Estimates from a network trained on simulations for real and hypothetical materials

With ML-r2SCAN, we obtain for melt-quenched amorphous La29.8Mg12.8O57.4 (remark: a learned potential made the glass) an ε(0) of 23.4.
Calculations on rhombohedral Sr3O2 (R-3m, no. 166) with ML-r2SCAN+rVV10 yield a predicted energy gap of 0.00 eV.
With ML-r2SCAN+rVV10, we obtain for a (21-31)-oriented surface of rhombohedral CdNaBr3 (R-3, no. 148) an ionization energy of 7.11 eV.
With ML-r2SCAN, we obtain for tetragonal Cu6Mn2Sr3As13 (P4_2/m, no. 84) a plasma energy ħω_p of 2.72 eV.
Calculations on NaAgO2 (C2/m) with ML-PBEsol+U (remark: without LO-TO splitting) yield a highest phonon wavenumber at q = 0 (without LO–TO splitting) of 582 1/cm.
With ML-r2SCAN with HSE06 band edges, we obtain for the point defect N_O in orthorhombic ThBa2O4 (Pbca, no. 61) (at the chemical potential limit most favorable to the defect) (remark: further charges may be stable) a defect formation enthalpy with the Fermi energy at midgap of 1.36 eV.
With ML-r2SCAN, we obtain for tetragonal Pd3MnLa2P4 (P-4m2, no. 115) a plasma energy ħω_p of 2.56 eV.
With ML-r2SCAN+rVV10, we obtain for orthorhombic Sr2Si(010)/cubic BaF2(110), fit 3 (remark: this method failed a lab check) a work of separation per unit area of 0.84 J/m^2.
Calculations on melt-quenched amorphous tin-tellurium-selenium (7 at.% Sn, 17 at.% Te and 76 at.% Se) with ML-r2SCAN+rVV10 (remark: a learned potential made the glass) yield a mass density (ρ) of 4.70 g/cm³.
With ML-HSE06 + spin-orbit coupling, we obtain for the junction between CdxMg1−xS (x = 0.3125) and Si1−xGex (x = 0.78125), coherently strained to (001)-oriented In0.125Ga0.875As (remark: this method failed a lab check) a ΔEv (Cd0.3125Mg0.6875S relative to Si0.21875Ge0.78125) of -2.30 eV.
With ML-r2SCAN+rVV10, we obtain for B2 PrMg(100)/cubic MgPd(110) (remark: this method failed a lab check) a work of separation per unit area of 2.00 J/m^2.
With ML-r2SCAN, we obtain for a (0001)-oriented surface of rhombohedral Zr7N8 (R-3m, no. 166) a work function Φ of 5.73 eV.